Estimates from a network trained on simulations for materials that may not exist (not calculations).

With ML-r²SCAN+U, we obtain for CuCoAu2O6 (space group C2/c) a hole mass of 3.3 m_e.

Calculations on a substitutional C impurity at the P site in RbNaLi4P2S8 (space group F-43m) with ML-r²SCAN+rVV10 with HSE06 band edges (remark: further charges may be stable) yield a transition level above valence band (0/-1) of 1.29 eV.

With ML-DFT (r2SCAN), we obtain for Zn4Ga3Au (space group C2/m) a bulk modulus of 77 GPa.

Calculations on Ba4Cu3Ge20 (110) (space group Pm-3n) with ML-DFT (r2SCAN) yield a work function of 3.72 eV.

With ML-r²SCAN+U, we obtain for Zn2CoWO6 (space group C2/c) (remark: without LO-TO splitting) a highest zone-center phonon of 832 cm⁻¹.

Calculations on RuSc on amorphous SiO2 with ML-DFT (r2SCAN) (remark: a learned potential made the glass) yield a unrelaxed work of separation of 2.63 J/m².

With ML-r²SCAN+D3, we obtain for amorphous Ga11Ge43Se46 (remark: a learned potential made the glass) a formation energy of -0.18 eV/atom.

Calculations on FeMo4S8 (space group P3m1) with an ML model of the bands' velocities (r²SCAN, with PBEsol's spin-orbit correction) yield a plasma energy in r2SCAN of 0.96 eV.

Calculations on Ba2CaSb2 (space group P2_1/c) with ML-hybrid DFT (HSE06) yield an estimated band gap of 1.88 eV.

With ML-RPBE, we obtain for CuPo (11-20) (space group P6_3mc) an adsorption energy of H by RPBE of 0.26 eV.

Calculations on titanium carbide (100) with a Co2FeAl(100) overlayer with ML-r²SCAN+rVV10 (remark: this method failed a lab check) yield a work of separation of 4.75 J/m².

With ML-DFT (r2SCAN), we obtain for Ba2SrRhO6 (space group C2/m) an estimated band gap of 0.47 eV.